Surrogate-model predictions

formula; functional; remark; W_sep [J/m²]
film of Pt (111) on orthorhombic perovskite-type YAlO₃ (100); ML-predicted r²SCAN+rVV10; this method failed a lab check: a work of adhesion's change between two substrates; 1.41
Fm3̄m Co (110)/P4/mbm V₃B₂ (201) interface; ML-predicted r²SCAN+rVV10; -; 4.71
P4̄3m Cu₃TaSe₄ (100)/F4̄3m InP (100) interface; ML-predicted r²SCAN+rVV10; -; 1.02
Fm-3m Cs2SnCl6(100) on Pnma SrGd2O4(001); ML-predicted r²SCAN+rVV10; -; 0.3
P42/mnm MgH2(110) on Imma MgB7(011); ML-predicted r²SCAN+rVV10; -; 1.98
R3̄m Bi₄Se₃ (0001)/Fm3̄m CaF₂ (111) interface; ML-predicted r²SCAN+rVV10; this method failed a lab check: work of separation; 0.23
Fm-3m HfC(100) on C2/m Ni3Sn4(20-1); ML-predicted r²SCAN+rVV10; -; 1.67
P6₃/mcm Ta₅N₆ (0001)/Pnma TcP₃ (100) interface; ML-predicted r²SCAN+rVV10; this method failed a lab check: work of separation; 2.63
P6₃/mmc Cd (101̄0)/P6̄2m TaN (112̄0) interface; ML-predicted r²SCAN+rVV10; -; 1.19
Pm3̄m YPt₃ (110)/P6̄m2 WC (101̄1) interface; ML-predicted r²SCAN+rVV10; -; 4.31
film of Ca (001) on tugarinovite-type MoO₂ (1̄01); ML-predicted r²SCAN+rVV10; this method has passed no lab check, and failed one on pairs that react; 2.53
Pm-3m LaZn(110) on Pm-3n Nb3Au(110); ML-predicted r²SCAN+rVV10; -; 3.12
P63/mmc PtSn(10-11) on I-42d ZnSnP2(110); ML-predicted r²SCAN+rVV10; this method failed a lab check: work of separation; 1.65
Pnma Ni₃B (010)/Fm3̄m LiBr (100) interface; ML-predicted r²SCAN+rVV10; this method failed a lab check: work of separation; 0.96
P3̄m1 Mg₃Sb₂ (011̄1)/R3̄m RbErS₂ (0001) interface; ML-predicted r²SCAN+rVV10; -; 0.24
P6₃/mmc Ti₂GaN (0001)/Pm3̄m YPt₃ (111) interface; ML-predicted r²SCAN+rVV10; -; 5.38